Estimated by a model fitted to DFT

Formula & Method & Remark & Work of separation [J/m²] \\
\hline
C-ended Ti$_{3}$AlC(001) with a Na(110) overlayer & surrogate r2SCAN+rVV10 & this method has passed no lab check, and failed one on pairs that react & 0.9 \\
Ti$_{3}$AlC(100)/RbDyS$_{2}$(0001) interface & surrogate r2SCAN+rVV10 & this method failed a lab check: work of separation & 0.3 \\
P63/mmc Zr(0001) on Pm-3m Ti3InN(111) & surrogate r2SCAN+rVV10 & - & 3.7 \\
R3m NiS(10-11) on P63/m Ba4Ta2O9(10-12) & surrogate r2SCAN+rVV10 & this method failed a lab check: work of separation & 0.8 \\
Pt$_{2}$Ge$_{3}$(100)/HfSiS(001) interface & surrogate r2SCAN+rVV10 & - & 1 \\
Zr$_{2}$Ni(110)/Cr$_{2}$AlC(0001) interface & surrogate r2SCAN+rVV10 & - & 4.3 \\
ScS(100)/V$_{3}$Si(100) interface & surrogate r2SCAN+rVV10 & - & 1.9 \\
Fm-3m ScSe(100) on Pm-3m Cu3Au(111) & surrogate r2SCAN+rVV10 & - & 1.6 \\
Pm-3m HoTl(100) on Fm-3m Co(100) & surrogate r2SCAN+rVV10 & - & 3.3 \\
Pt$_{2}$Si(112)/TiAlN$_{2}$(001) [rock salt (100)] interface & surrogate r2SCAN+rVV10 & - & 2.5 \\
F-43m LiAlGe(110) on I-42m Cu2CdGeTe4(110) & surrogate r2SCAN+rVV10 & - & 0.9 \\
KCl(110)/BeF$_{2}$(10$\bar{1}$1) interface & surrogate r2SCAN+rVV10 & - & 0.8 \\
Pnnm CaCl2(100) on R-3m CaGa2As2(10-14) & surrogate r2SCAN+rVV10 & - & 0.5 \\
NdHg(111)/SrPd$_{2}$(111) interface & surrogate r2SCAN+rVV10 & - & 2.4 \\
Co$_{2}$B(110)/LaPd$_{3}$(100) interface & surrogate r2SCAN+rVV10 & - & 3.5 \\
Pm-3m NbIr3(110) on C2/c ZrMo2O8(001) & surrogate r2SCAN+rVV10 & this method failed a lab check: work of separation & 2.2 \\
TbHg(110)/Cu$_{3}$TaS$_{4}$(110) interface & surrogate r2SCAN+rVV10 & this method failed a lab check: work of separation & 1.9 \\
Nb$_{3}$Pt(100)/Ca$_{2}$Si(011) interface & surrogate r2SCAN+rVV10 & this method failed a lab check: work of separation & 2.3 \\
Pbcn V2C(110) on C2/m CoGe(100) & surrogate r2SCAN+rVV10 & - & 5.3 \\
Pm-3m HfIr3(111) on R-3 La4Ti3O12(01-12) & surrogate r2SCAN+rVV10 & this method failed a lab check: work of separation & 1.9 \\
ScAl$_{3}$(100)/ScN(100) interface & surrogate r2SCAN+rVV10 & this method failed a lab check: work of separation & 1.3 \\
R-3m CuInO2(11-20) on I-42d CuBS2(101) & surrogate r2SCAN+rVV10 & - & 1 \\
CuAl$_{2}$(110)/CuAu$_{3}$(100) interface & surrogate r2SCAN+rVV10 & - & 3 \\
tetragonal MoO$_{2}$(101)/LaZn$_{5}$(0001) interface & surrogate r2SCAN+rVV10 & - & 2.3 \\